Neither calculated nor measured, every value below is a machine-learned model's estimate of what the named method would find. Some random noise has been added.

The ML-DFT-HSE06 functional places the binding energy (positive if they attract) (between neutral defects) for a substitutional vanadium impurity neighboring H at an interstitial site in diamond-cubic germanium at 1.5 eV.
For the Zn interstitial at the CaGe (CrB type)/Ge(001) interface (remark: an idealized interface), the ML-DFT-r2SCAN dopant segregation energy (best interface site relative to the semiconductor interior, negative if the interface is preferred) is about -1.3 eV.
The ML-DFT-r2SCAN prediction for the relaxed interfacial work of separation of Al(111)/AlN(101̄0) with B at 3.2 atoms per nm² between film and substrate (remark: not checked against measurements) is 1.9 J/m².
Question: For one Mo atom adsorbed on the sheet as a nearest neighbour of one Hf atom in place of a host W atom in monolayer WS₂ (remark: all defects neutral), what is the binding energy in ML-DFT-HSE06? Answer: 2.2 eV.
